Surrogate-model predictions for known or invented materials (not calculations).

Formula; Symmetry; System; Method; Remark; Result
Mn1 Sc3; #44; -; ML-r2SCAN; -; shear modulus G 34.8 GPa
Ga2 P2 S1 Sr1; #31; -; ML-r2SCAN; -; E_form -1.01 eV per atom
amorphous Ta0.8Ge0.2O2.06N0.23/4H-SiC interface; -; -; ML-r2SCAN with hybrid band edges; "a learned potential made the glass; this method failed a lab check"; ΔEc (Ta0.8Ge0.2O2.06N0.23 relative to 4H-SiC) 0.28 eV
Ba2La4CuPtO10; Cmmm; (132) surface, from the bulk band edges; ML-r2SCAN; -; ionization potential 3.83 eV
amorphous Zr0.18Te0.38Se0.44; -; -; ML-r2SCAN; a learned potential made the glass; static dielectric constant ε0 22.6
Mo2 N5 Y1; #62; -; ML-r2SCAN and PBEsol+U; -; static dielectric constant ε0 25.2
amorphous Ge34Si21Sb13Te32; -; -; ML-r2SCAN with HSE06's shift; "a learned potential made the glass; this method failed a lab check"; predicted optical band gap (Tauc) 0.50 eV
AgTa0.75Sb0.25O3/AgNbO3 heterojunction, coherently strained to (001)-oriented BiAl0.75Lu0.25O3; -; -; an ML model of a dielectric-dependent hybrid with spin–orbit coupling; this method failed a lab check; ΔEc (AgNbO3 relative to AgTa0.75Sb0.25O3) -0.85 eV
GeTe2; I-42d; Te vacancy, in the growth that favours it most; ML-r2SCAN+rVV10 with HSE06 band edges; further charges may be stable; formation energy ΔEf with the Fermi level at the center of the bandgap 1.02 eV
Al4 In5 Pt18 Sn3 Y4; #83; -; ML-r2SCAN, from the Fermi surface; -; mean plasma energy ħω_p 3.38 eV
Ir; #225; Zr at infinite dilution; ML-r2SCAN; -; solution energy relative to the elemental solute -2.32 eV
CsCl-type TbZn(110) deposited on tetragonal HfO2(001); -; -; ML-r2SCAN+rVV10; this method failed a lab check; W_sep 1.95 J/m2